{"formula": "junction between ZnₓCd₁₋ₓTe (x = 0.0625) and MgTe grown on In₀.₂₅Al₀.₇₅Sb(001)", "xc": "ML-HSE06 + SOC", "remark": "this method failed a lab check", "band offset VBM(Zn₀.₀₆₂₅Cd₀.₉₃₇₅Te) − VBM(MgTe) [eV]": 0.8}
{"formula": "junction between GaAs₁₋ₓPₓ (x = 0.75) and GaAs₁₋ₓPₓ (x = 0.1875) grown on AlP(001)", "xc": "ML-HSE06 + SOC", "remark": "this method failed a lab check", "band offset VBM(GaAs₀.₂₅P₀.₇₅) − VBM(GaAs₀.₈₁₂₅P₀.₁₈₇₅) [eV]": -0.4}
{"formula": "Zn0.5Cd0.5Se/In0.375Ga0.625Sb on GaSb(001)", "xc": "ML-HSE06 + SOC", "remark": "this method failed a lab check", "band offset VBM(Zn₀.₅Cd₀.₅Se) − VBM(In₀.₃₇₅Ga₀.₆₂₅Sb) [eV]": -1.4}
{"formula": "In0.6875Ga0.3125P/In0.75Al0.25As0.25P0.75 on In0.0625Ga0.9375As(001)", "xc": "ML-HSE06 + SOC", "remark": "this method failed a lab check", "band offset VBM(In₀.₆₈₇₅Ga₀.₃₁₂₅P) − VBM(In₀.₇₅Al₀.₂₅As₀.₂₅P₀.₇₅) [eV]": -0.1}
{"formula": "junction between GaAs₁₋ₓSbₓ (x = 0.4375) and In₀.₄₃₇₅Ga₀.₅₆₂₅As₀.₄₃₇₅P₀.₅₆₂₅ grown on Ge(110)", "xc": "ML-HSE06 + SOC", "remark": "this method failed a lab check", "band offset VBM(GaAs₀.₅₆₂₅Sb₀.₄₃₇₅) − VBM(In₀.₄₃₇₅Ga₀.₅₆₂₅As₀.₄₃₇₅P₀.₅₆₂₅) [eV]": 0.7}
{"formula": "junction between Si₀.₇₅Ge₀.₁₅₆₂₅Sn₀.₀₉₃₇₅ and Si₁₋ₓGeₓ (x = 0.65625) grown on AlAs(001)", "xc": "ML-HSE06 + SOC", "remark": "this method failed a lab check", "band offset VBM(Si₀.₇₅Ge₀.₁₅₆₂₅Sn₀.₀₉₃₇₅) − VBM(Si₀.₃₄₃₇₅Ge₀.₆₅₆₂₅) [eV]": -0.2}
{"formula": "junction between InₓAl₁₋ₓAs (x = 0.5) and CdS₁₋ₓTeₓ (x = 0.0625) grown on InP(110)", "xc": "ML-HSE06 + SOC", "remark": "this method failed a lab check", "band offset VBM(In₀.₅Al₀.₅As) − VBM(CdS₀.₉₃₇₅Te₀.₀₆₂₅) [eV]": 0.9}
{"formula": "junction between GaAs and ZnTe grown on Zn₀.₀₆₂₅Cd₀.₉₃₇₅Se(110)", "xc": "ML-HSE06 + SOC", "remark": "this method failed a lab check", "band offset VBM(GaAs) − VBM(ZnTe) [eV]": 0.3}
{"formula": "junction between ZnₓCd₁₋ₓS (x = 0.1875) and In₀.₅₆₂₅Al₀.₄₃₇₅As₀.₅₆₂₅Sb₀.₄₃₇₅ grown on In₀.₇₅Al₀.₂₅As(110)", "xc": "ML-HSE06 + SOC", "remark": "this method failed a lab check", "band offset VBM(Zn₀.₁₈₇₅Cd₀.₈₁₂₅S) − VBM(In₀.₅₆₂₅Al₀.₄₃₇₅As₀.₅₆₂₅Sb₀.₄₃₇₅) [eV]": -1.6}
{"formula": "junction between InₓGa₁₋ₓAs (x = 0.3125) and Al₀.₇₅Ga₀.₂₅As₀.₃₁₂₅Sb₀.₆₈₇₅ grown on GaSb(001)", "xc": "ML-HSE06 + SOC", "remark": "this method failed a lab check", "band offset VBM(In₀.₃₁₂₅Ga₀.₆₈₇₅As) − VBM(Al₀.₇₅Ga₀.₂₅As₀.₃₁₂₅Sb₀.₆₈₇₅) [eV]": 0.1}
{"formula": "Al0.5Ga0.5Sb/In0.5625Al0.3125Ga0.125As0.8125Sb0.1875 on GaSb(001)", "xc": "ML-HSE06 + SOC", "remark": "this method failed a lab check", "band offset VBM(Al₀.₅Ga₀.₅Sb) − VBM(In₀.₅₆₂₅Al₀.₃₁₂₅Ga₀.₁₂₅As₀.₈₁₂₅Sb₀.₁₈₇₅) [eV]": 0.3}
{"formula": "junction between Al₀.₂₅Ga₀.₇₅As₀.₆₈₇₅P₀.₃₁₂₅ and GaAs grown on AlP₀.₇₅Sb₀.₂₅(001)", "xc": "ML-HSE06 + SOC", "remark": "this method failed a lab check", "band offset VBM(Al₀.₂₅Ga₀.₇₅As₀.₆₈₇₅P₀.₃₁₂₅) − VBM(GaAs) [eV]": -0.3}
{"formula": "junction between AlAs₁₋ₓPₓ (x = 0.125) and AlₓGa₁₋ₓAs (x = 0.5) grown on GaP(001)", "xc": "ML-HSE06 + SOC", "remark": "this method failed a lab check", "band offset VBM(AlAs₀.₈₇₅P₀.₁₂₅) − VBM(Al₀.₅Ga₀.₅As) [eV]": -0.4}
{"formula": "junction between Si₁₋ₓGeₓ (x = 0.875) and InₓGa₁₋ₓP (x = 0.5625) grown on GaAs₀.₈₇₅Sb₀.₁₂₅(001)", "xc": "ML-HSE06 + SOC", "remark": "this method failed a lab check", "band offset VBM(Si₀.₁₂₅Ge₀.₈₇₅) − VBM(In₀.₅₆₂₅Ga₀.₄₃₇₅P) [eV]": 0.9}
{"formula": "InAs/Al0.4375Ga0.5625As on GaAs(110)", "xc": "ML-HSE06 + SOC", "remark": "this method failed a lab check", "band offset VBM(InAs) − VBM(Al₀.₄₃₇₅Ga₀.₅₆₂₅As) [eV]": 0.7}
{"formula": "junction between GaAs and AlₓGa₁₋ₓN (x = 0.8125) grown on GaN(101̄0)", "xc": "ML-HSE06 + SOC", "remark": "this method failed a lab check", "band offset VBM(GaAs) − VBM(Al₀.₈₁₂₅Ga₀.₁₈₇₅N) [eV]": 1.5}
{"formula": "junction between In₀.₆₂₅Al₀.₁₈₇₅Ga₀.₁₈₇₅As and Al₀.₆₈₇₅Ga₀.₃₁₂₅As₀.₂₅Sb₀.₇₅ grown on GaSb(001)", "xc": "ML-HSE06 + SOC", "remark": "this method failed a lab check", "band offset VBM(In₀.₆₂₅Al₀.₁₈₇₅Ga₀.₁₈₇₅As) − VBM(Al₀.₆₈₇₅Ga₀.₃₁₂₅As₀.₂₅Sb₀.₇₅) [eV]": -0.2}
{"formula": "junction between Si₁₋ₓGeₓ (x = 0.28125) and Si₁₋ₓGeₓ (x = 0.5625) grown on GaAs(001)", "xc": "ML-HSE06 + SOC", "remark": "this method failed a lab check", "band offset VBM(Si₀.₇₁₈₇₅Ge₀.₂₈₁₂₅) − VBM(Si₀.₄₃₇₅Ge₀.₅₆₂₅) [eV]": -0.1}
{"formula": "junction between AlP₁₋ₓSbₓ (x = 0.0625) and AlAs₁₋ₓPₓ (x = 0.5625) grown on AlAs₀.₄₃₇₅P₀.₅₆₂₅(110)", "xc": "ML-HSE06 + SOC", "remark": "this method failed a lab check", "band offset VBM(AlP₀.₉₃₇₅Sb₀.₀₆₂₅) − VBM(AlAs₀.₄₃₇₅P₀.₅₆₂₅) [eV]": 0.1}
{"formula": "junction between In₀.₃₁₂₅Al₀.₆₈₇₅As₀.₆₈₇₅Sb₀.₃₁₂₅ and In₀.₅₆₂₅Al₀.₂₅Ga₀.₁₈₇₅As grown on InP(001)", "xc": "ML-HSE06 + SOC", "remark": "this method failed a lab check", "band offset VBM(In₀.₃₁₂₅Al₀.₆₈₇₅As₀.₆₈₇₅Sb₀.₃₁₂₅) − VBM(In₀.₅₆₂₅Al₀.₂₅Ga₀.₁₈₇₅As) [eV]": 0.2}
{"formula": "junction between InₓGa₁₋ₓAs (x = 0.875) and In₀.₅₆₂₅Al₀.₄₃₇₅As₀.₅₆₂₅Sb₀.₄₃₇₅ grown on InP(001)", "xc": "ML-HSE06 + SOC", "remark": "this method failed a lab check", "band offset VBM(In₀.₈₇₅Ga₀.₁₂₅As) − VBM(In₀.₅₆₂₅Al₀.₄₃₇₅As₀.₅₆₂₅Sb₀.₄₃₇₅) [eV]": -0.2}
{"formula": "junction between Si₁₋ₓGeₓ (x = 0.84375) and Al₀.₄₃₇₅Ga₀.₅₆₂₅As₀.₅P₀.₅ grown on Si₀.₂₅Ge₀.₇₅(001)", "xc": "ML-HSE06 + SOC", "remark": "this method failed a lab check", "band offset VBM(Si₀.₁₅₆₂₅Ge₀.₈₄₃₇₅) − VBM(Al₀.₄₃₇₅Ga₀.₅₆₂₅As₀.₅P₀.₅) [eV]": 0.9}
{"formula": "junction between Si₁₋ₓSnₓ (x = 0.125) and AlP₁₋ₓSbₓ (x = 0.0625) grown on Ge(110)", "xc": "ML-HSE06 + SOC", "remark": "this method failed a lab check", "band offset VBM(Si₀.₈₇₅Sn₀.₁₂₅) − VBM(AlP₀.₉₃₇₅Sb₀.₀₆₂₅) [eV]": 0.7}
{"formula": "MgS0.875Se0.125/Si0.5Ge0.5 on Si0.875Ge0.125(001)", "xc": "ML-HSE06 + SOC", "remark": "this method failed a lab check", "band offset VBM(MgS₀.₈₇₅Se₀.₁₂₅) − VBM(Si₀.₅Ge₀.₅) [eV]": -2.2}